Values estimated by a neural network for known or invented materials (not simulated directly):

According to ML-r2SCAN+rVV10, BeGe2P2 (No. 3) has a cell volume per atom of 18.2 A^3/atom.

According to ML-r2SCAN, MgPd2Si (Fm-3m) has an ε″ (interband, 1.5 eV) of 1.51.